{"formula": "Cu3PSe3S", "sg": "Cm", "case": "N on Se's site, in the growth that favours it most", "xc": "ML-r2SCAN with HSE06 band edges", "remark": "further charges may be stable", "defect formation energy of the 0 charge state for E_F at the valence band edge [eV]": 2.41}